Surrogate-model predictions

| compound | theory | remark | work of interfacial separation [J/m²] |
|---|---|---|---|
| CdP$_{2}$(100) grown on Ta$_{3}$I$_{7}$(001) | ML-predicted r²SCAN+rVV10 | - | 0.29 |
| Na(100) grown on Sr$_{4}$As$_{2}$O(001) | ML-predicted r²SCAN+rVV10 | this method failed a lab check: work of separation | 0.42 |
| ZrTe$_{2}$(0001) grown on Ta$_{3}$Al$_{2}$C(110) | ML-predicted r²SCAN+rVV10 | - | 1.16 |
| Ge$_{2}$ON$_{2}$(010) grown on rhombohedral Ga$_{2}$O$_{3}$(10-11) | ML-predicted r²SCAN+rVV10 | - | 2.32 |